crystal	space group	system	method	remark	result
kotoite-type manganese orthoborate	-	-	ML-r2SCAN	-	mean electron mass 0.51 m_e
Pt2PdSnTiO8	#11	-	ML-HSE06	-	electronic permittivity 6.85
ThK2F6	#150	(10-10) surface plane, from the bulk band edges	ML-HSE06	-	ionization energy 8.78 eV
BaYNi2O5	P4/mmm	neutral O vacancy, O-rich	ML-r2SCAN+U	-	defect formation energy 1.47 eV
stack of two TaTiTe4 monolayers	-	-	ML-r2SCAN+rVV10	this method failed a lab check	work of separation 0.362 J/m²
W5V6Nb	#71	-	ML-r2SCAN	-	estimated band gap 0.00 eV
In0.3125Al0.4375Ga0.25N/In0.0625Al0.5Ga0.4375N heterojunction on a (10−10) GaN substrate	-	-	ML-HSE06+SOC	this method failed a lab check	hole barrier from the first layer into the second 0.27 eV
Fe4B3	#12	-	ML-PBEsol+SOC	-	phonon-limited resistivity at 300 K 37.5 μΩ cm
PbSnO3/KTaO3 heterojunction on a (001) Sr0.5Ca0.5Zr0.75Ti0.25O3 substrate	-	-	an ML model of a dielectric-dependent hybrid+SOC	this method failed a lab check	hole barrier from the first layer into the second 0.56 eV
ZnAlGeO5H	#57	-	ML-r2SCAN	-	electronic permittivity by r2SCAN 3.30
NbCu3Te4	#215	nitrogen atom occupying a tellurium lattice site	ML-r2SCAN+rVV10 with HSE06 band edges	further charges may be stable	transition level above valence band (0/-1) 0.16 eV
AlNiTeO6	#44	-	ML-r2SCAN+U	-	estimated band gap 0.40 eV
ScAl3/AlGaN2(10-10) metal-semiconductor junction	-	-	ML-r2SCAN	-	interface energy 0.51 J/m²
amorphous 70HfO2-11.1Al2O3-18.9SiO2 (mol%)	-	-	ML-r2SCAN	a learned potential made the glass	static dielectric constant 13.8
Si2H3ClSeS	#6	-	ML-r2SCAN+rVV10	-	hole mass 2.05 m_e
HfAuZn	Pnma	-	ML-r2SCAN	-	shear modulus 49 GPa
InLuO3	C2/m	-	ML-HSE06 with spin-orbit coupling where it matters, over all directions	-	mean electron mass 0.34 m_e
a-Sb18S9Se73	-	-	an ML model of a learned potential	-	density 4.53 g/cm³
amorphous SiO2/HfO2 with an oxide layer of 75% Ge and 25% Mo	-	-	ML-r2SCAN	a learned potential made the glass; this method failed a lab check; the HfO2 is largely crystalline	threshold shift -0.145 V
rubidium silicate (Rb2SiO3)	#14	-	ML-r2SCAN+rVV10, averaged at 300 K	-	mean hole mass 13.7 mₑ
a-Si38As5Ga39Te18	-	-	an ML model of a learned potential	-	density 4.51 g/cm³
VDySr2O6	#14	neutral vanadium vacancy, V-rich	ML-r2SCAN	-	defect formation energy 13.80 eV
GeF4	I4/mmm	O on F's site, in the growth that favours it most	ML-r2SCAN+rVV10 with HSE06 band edges	further charges may be stable	formation energy with Fermi level in mid gap 1.86 eV
BaSn9As12P2	Pnma	-	ML-r2SCAN	-	shear modulus 20.2 GPa